Estimated by a model fitted to DFT

Within ML-r2SCAN+rVV10, the Ni2Si(001)/Y2Ti2O7(110) interface (remark: this method failed a lab check: work of separation) is found to have a work of separation of 1.65 J/m². Pm-3m SrTiO3(110) on Fddd Ag2SO4(011) was studied in ML-r2SCAN+rVV10, where its work of separation equals 1.41 J/m². Within ML-r2SCAN+rVV10, the ZrRh3(111)/Hf(0001) interface is found to have a work of separation of 5.22 J/m². P4/mbm V3B2(201) on Fm-3m HgF2(100) was studied in ML-r2SCAN+rVV10 (remark: this method failed a lab check: work of separation), where its work of separation equals 4.1 J/m². the BaI2(001)/tetragonal HfO2(100) interface was studied in ML-r2SCAN+rVV10, where its work of separation equals 0.59 J/m². Within ML-r2SCAN+rVV10, R-3m RbDyO2(0001) on P21212 As2SO6(001) is found to have a work of separation of 0.39 J/m². the RbLaO2(10-14)/ScPtSb(110) interface was studied in ML-r2SCAN+rVV10, where its work of separation equals 0.84 J/m². the AuSn4(010)/FePt(101) interface was studied in ML-r2SCAN+rVV10, where its work of separation equals 2.48 J/m². the hexagonal CdS(11-20)/Rb2O(110) interface was studied in ML-r2SCAN+rVV10, where its work of separation equals 0.92 J/m². I41/a SrMoO4(112) on P2/c YTaO4(010) was studied in ML-r2SCAN+rVV10, where its work of separation equals 1.08 J/m². P213 PtAl(100) on R-3m Ti5Al2C3(0001) was studied in ML-r2SCAN+rVV10, where its work of separation equals 3.99 J/m². Within ML-r2SCAN+rVV10, the NaBr(100)/MgSe(100) interface is found to have a work of separation of 0.23 J/m². the FePt(101)/Al2Ge2O7(110) interface was studied in ML-r2SCAN+rVV10 (remark: this method failed a lab check: work of separation), where its work of separation equals 0.89 J/m². the MoP(10-10)/TiN(100) interface was studied in ML-r2SCAN+rVV10, where its work of separation equals 1.64 J/m². Fm-3m HfN(100) on Fm-3m ThGe(100) was studied in ML-r2SCAN+rVV10, where its work of separation equals 1.63 J/m². the ThN(100)/CaZrO3(100) interface was studied in ML-r2SCAN+rVV10 (remark: this method failed a lab check: work of separation), where its work of separation equals 1.33 J/m². Within ML-r2SCAN+rVV10, the AlWO4(20-1)/InN(11-20) interface is found to have a work of separation of 0.88 J/m². the CaZrO3(010)/SrO(100) interface was studied in ML-r2SCAN+rVV10, where its work of separation equals 1.04 J/m². Within ML-r2SCAN+rVV10, P2/c MgWO4(010) on Pm-3m CsPbF3(110) is found to have a work of separation of 0.74 J/m². Within ML-r2SCAN+rVV10, the LaMg(100)/Tm(0001) interface is found to have a work of separation of 1.9 J/m². the CaAg(010)/TiSi2(010) (Cmcm) interface was studied in ML-r2SCAN+rVV10, where its work of separation equals 1.81 J/m². Within ML-r2SCAN+rVV10, Pa-3 PdAs2(110) on Fd-3m YRh2(110) is found to have a work of separation of 3 J/m². Within ML-r2SCAN+rVV10, the Ta5B6(010)/NdTe(100) interface is found to have a work of separation of 2.45 J/m². Within ML-r2SCAN+rVV10, P6/mmm ZrB2(11-20) on P63/mmc Er(10-10) is found to have a work of separation of 4.15 J/m². Within ML-r2SCAN+rVV10, Zn(0001)/K-terminated KMgF3(001) (remark: this method failed a lab check: a work of adhesion's change between two substrates) is found to have a work of separation of 0.24 J/m². Within ML-r2SCAN+rVV10, Pnma PtGe(011) on R-3m MoB2(10-11) is found to have a work of separation of 2.98 J/m². Within ML-r2SCAN+rVV10, the Cu3Sn(100)/Ta6S(100) interface is found to have a work of separation of 2.82 J/m². the Pt2Ge(10-10)/HgCdO2(100) interface was studied in ML-r2SCAN+rVV10 (remark: this method failed a lab check: work of separation), where its work of separation equals 1.83 J/m². Within ML-r2SCAN+rVV10, Fm-3m ScB12(111) on Fm-3m Pt(100) is found to have a work of separation of 5.29 J/m². Within ML-r2SCAN+rVV10, the Ti(10-11)/Ni3Se2(10-11) interface is found to have a work of separation of 3.48 J/m². Within ML-r2SCAN+rVV10, the Ba2ZrS4(001)/Rb2TeCl6(100) interface is found to have a work of separation of 0.26 J/m². the Re(0001)/HfW2(111) interface was studied in ML-r2SCAN+rVV10, where its work of separation equals 5.73 J/m².